Surrogate-model predictions

formula  method  remark  work of separation [J/m²]
cubic Ir3Ge7(100)/tetragonal Ni3P(100) stack  ML-estimated r2SCAN+rVV10  -  2.8
orthorhombic K2Se3(010)/rock-salt CdO(100) stack  ML-estimated r2SCAN+rVV10  -  0.6
cubic ThN(111)/hexagonal TaSi2(0001) stack  ML-estimated r2SCAN+rVV10  -  3.4
hexagonal HfB2(10-11)/cubic NiAl(110) stack  ML-estimated r2SCAN+rVV10  -  3.2
cubic PdCu3(100)/orthorhombic GeS(100) stack  ML-estimated r2SCAN+rVV10  this method failed a lab check: work of separation  1.5
Li(110) on top of Mo-terminated SrMoO3(001)  ML-estimated r2SCAN+rVV10  this method has passed no lab check, and failed one on pairs that react  1.7
C15 YRh2(100)/cubic ZnS(100) stack  ML-estimated r2SCAN+rVV10  this method failed a lab check: work of separation  2.9
P63/mmc Pt2Si3(0001) on R-3m Ba2NF(01-12)  ML-estimated r2SCAN+rVV10  this method failed a lab check: work of separation  0.9